Predictions of a model fitted to DFT for real and hypothetical materials (not calculations).

Calculations on a-Te-Si-Ga (30 at.% Si and 23 at.% Ga, balance Te) with ML-r²SCAN+rVV10 (remark: a learned potential made the glass) yield an average bond length of 2.553 angstrom.